Rough figures, taken from calculations and perturbed at random.

With exchange and correlation described by approximate r2SCAN+rVV10 with HSE06 band edges, the valence band offset of the film with respect to the substrate for rhombohedral Sb$_2$TeSe$_2$(0001)/cubic C(110) is 1.2 eV.
Approximate r2SCAN+rVV10 with HSE06 band edges | tetragonal AgAlS$_2$(101)/orthorhombic SrSnO$_3$(010) | valence band offset of the film with respect to the substrate | about 0.9 eV
System: $\mathrm{V_{Mo}}$-mediated $\mathrm{Al_{Mo}}$ diffusion in bcc molybdenum (Im-3m); functional: approximate DFT-r2SCAN; activation energy of the diffusion coefficient: about 5.12 eV.
For a system consisting of Cu(111) on SiO2(101) (α-cristobalite structure), the approximate r2SCAN+rVV10 with HSE06 band edges Schottky barrier to the conduction band is 4.08 eV.
We report the approximate DFT-HSE06 E$_{bind}$ (neutral defects, energy cost of separating the pair) for an oxygen divacancy ($\mathrm{V_{O}}$–$\mathrm{V_{O}}$) in cuprite (cuprous oxide) as about -0.32 eV.
Question: For $\mathrm{V_{O}}$-mediated $\mathrm{C_{O}}$ diffusion in zircon-type hafnium silicate (I4$_1$/amd, neutral charge state) (remark: In r2SCAN a form with the empty site further from the guest, or the host further rearranged, lies up to 0.8 eV below the lowest compact form), what is the [1 0 0] migration barrier in approximate DFT-r2SCAN? Answer: about 2.0 eV.
Modelling the B–Zn complex ($\mathrm{B_{Ga}}$–$\mathrm{Zn_{Ga}}$) in zinc-blende gallium arsenide with approximate DFT-HSE06, one finds that the E$_{bind}$ (Fermi energy at the valence band edge, energy cost of separating the pair) is 0.17 eV.
Result for the Al–Mg complex ($\mathrm{Al_{In}}$–$\mathrm{Mg_{In}}$) in bixbyite indium oxide (Ia-3), approximate DFT-HSE06 level, E$_{bind}$ (neutral defects, energy cost of separating the pair): 0.00 eV.
The approximate DFT-HSE06 E$_{bind}$ (neutral defects, energy cost of separating the pair) for a vacancy of Zn next to interstitial H in zinc-blende ZnSe (F-43m) is 3.54 eV.
What does approximate HSE06 + spin-orbit coupling give for the conduction band offset of the second layer with respect to the first layer of the In$_x$Al$_{1-x}$Sb (x = 0.25)/GaSb heterojunction (substrate: GaSb(001))? about -0.5 eV.
Turning to sulfur substituted for arsenic at the interface of In$_{0.25}$Ga$_{0.75}$As grown on GaAs(001) (2D concentration of 1.56×10¹⁴ atoms per cm²), the approximate DFT-HSE06 bulk-to-interface segregation energy ΔE$_{seg}$ (GaAs bulk reference) amounts to -0.17 eV.
Checked the approximate DFT-r2SCAN bulk-to-interface segregation energy ΔE$_{seg}$ (Si$_{0.5}$Ge$_{0.5}$ bulk reference) for Be in place of Ge or Si at the interface of Si0.5Ge0.5 on Si(111) (1.95×10¹⁴ per cm²) (remark: the alloy is an ordered stand-in) and got about 0.06 eV.
Entry for C on O's site next to F on O's site in alpha-quartz SiO2 (P3221) (remark: the host may rearrange around C_O–F_O(+3); C_O–F_O(+3) may not be converged; C_O–F_O(+1) has rearranged away from the named sites): approximate PBE0 (3+/1+) CTL above the VBM = about 1.0 eV.
The predicted E$_{bind}$ (neutral defects, energy cost of separating the pair) for the Sc–Zr complex ($\mathrm{Sc_{Hf}}$–$\mathrm{Zr_{Hf}}$) in orthorhombic hafnium oxide (Pca2$_1$), using approximate DFT-HSE06, is -0.43 eV.
Checked the approximate DFT-r2SCAN bulk-to-interface segregation energy ΔE$_{seg}$ (GaN bulk reference) for sulfur substituted for nitrogen at the interface of AlN grown on GaN(0001) (2D concentration of 2.85×10¹⁴ atoms per cm²) and got about 0.1 eV.
What does approximate DFT-HSE06 give for the E$_{bind}$ (neutral defects, energy cost of separating the pair) of the In–Ni complex ($\mathrm{In_{Si}}$–$\mathrm{Ni_{i}}$) in c-silicon? 0.6 eV.
